Ir7Se3O5 [P213] / ML-r2SCAN meta-GGA / −ε′/ε″ (633 nm) 0.02
Ag2Zn [I4/mmm] / ML-r2SCAN meta-GGA / −ε′/ε″ (633 nm) 5.60
Ti2Ir5BeB2 [R-3m] / ML-r2SCAN meta-GGA / −ε′/ε″ (633 nm) 0.00
Hf3ZrN2 [Pmma] / ML-r2SCAN meta-GGA / −ε′/ε″ (633 nm) 0.01
Sr8Hf3Zr9Ir8 [I4/mmm] / ML-r2SCAN meta-GGA / −ε′/ε″ (633 nm) 0.01
NiPdGa [Cmmm] / ML-r2SCAN meta-GGA / −ε′/ε″ (633 nm) 0.26
Sc2Rh3In [Cmcm] / ML-r2SCAN meta-GGA / −ε′/ε″ (633 nm) 0.16
Ni6Ge2Pd6Pt5Au5 [Imm2] / ML-r2SCAN meta-GGA / −ε′/ε″ (633 nm) 0.46
TiPd3Hf [C2/m] / ML-r2SCAN meta-GGA / −ε′/ε″ (633 nm) 0.00
Ca9Pu2In4Pb7 [R-3m] / ML-r2SCAN meta-GGA / −ε′/ε″ (633 nm) 0.08
ScGaMn [P63/mmc] / ML-r2SCAN meta-GGA / −ε′/ε″ (633 nm) 0.12
CaNiCd2 [Pnma] / ML-r2SCAN meta-GGA / −ε′/ε″ (633 nm) 0.40
Ti5AsBi [P4/mmm] / ML-r2SCAN meta-GGA / −ε′/ε″ (633 nm) 0.05
Zr5S2Pd2 [Cmce] / ML-r2SCAN meta-GGA / −ε′/ε″ (633 nm) 0.12
Cu3Ni8Al [R3m] / ML-r2SCAN meta-GGA / −ε′/ε″ (633 nm) 0.61
Be3AlNS [P-3m1] / ML-r2SCAN meta-GGA / −ε′/ε″ (633 nm) 0.13